# Surrogate-model predictions for possibly hypothetical materials

- Mn2Au(110) on SnO2(101): ML-r2SCAN+rVV10 with HSE06 band edges (remark: this method failed a lab check) electron barrier -0.05 eV
- Nb2Se(100) on InBO3(10-11): ML-r2SCAN+rVV10 with HSE06 band edges (remark: this method failed a lab check) electron barrier 0.72 eV